Surrogate-model predictions

Crystal  System  Functional  Remark  (2-/-) double acceptor level above the valence band [eV]
zinc-blende silicon carbide  nitrogen-silver pair (N(i)–Ag(Si))  ML-HSE06  shallow levels aren't counted  1.75